Estimates from a network trained on simulations for materials that may not exist (not calculations):

## CaIrZnGe₂ (#119)
ML-r2SCAN meta-GGA results
estimated band gap: 0.00 eV

## melt-quenched amorphous Si₁₅.₃Y₁₁Ta₁₀.₂O₄₅.₁N₁₈.₄
ML-r2SCAN meta-GGA results
remark: a learned potential made the glass
formation energy: -2.59 eV/atom

## MgOsIr₄ (#55)
ML-r2SCAN meta-GGA results
shear modulus: 157 GPa

## BaYCuO3 (Cmcm)
ML-r2SCAN meta-GGA results
estimated band gap: 2.65 eV

## ZrSi₂MoO₉ (#31)
ML-r2SCAN+rVV10 results
formation energy: -2.86 eV per atom

## Sr₅Mo₂N₇ (#2)
ML-r2SCAN meta-GGA results
static dielectric constant: 14.3

## RhGa on BAs(110)
ML-r2SCAN with HSE06 band edges results
remark: this method failed a lab check
electron barrier: 1.51 eV

## interface between Cu(111) and CaF₂(110)
ML-r2SCAN+rVV10 with HSE06 band edges results
electron barrier: 4.63 eV

## LiVO₃ (#161), (11-20) face, from the bulk band edges
ML-r2SCAN meta-GGA results
ionization potential: 8.40 eV

## PbMn₃₁S₃₂ (#215)
ML-HSE06 hybrid DFT results
estimated band gap: 0.86 eV

## YAg₃OBr₃Cl (#129)
ML-r2SCAN meta-GGA results
formation energy: -1.33 eV per atom

## SrHgGeTe₄ (#40)
ML-HSE06 hybrid DFT results
estimated band gap: 0.93 eV

## Ba₄Si₄Bi₃P (#51)
ML-r2SCAN meta-GGA results
resistivity at 300 K: 74 μΩ cm

## ML α-In₂Se₃ (tetrahedral In down)/Cu(111)
ML-r2SCAN+rVV10 results
unrelaxed work of separation: 0.70 J/m²

## BaZn₂O₃ (#71), La_Ba
ML-HSE06 hybrid DFT results
remark: further charges may be stable
transition level above valence band (+1/0): 3.18 eV

## melt-quenched amorphous Ge₂₈.₆Sc₉O₄₅.₅N₁₆.₈
ML-r2SCAN meta-GGA results
remark: a learned potential made the glass
estimated gap with tail states: 2.87 eV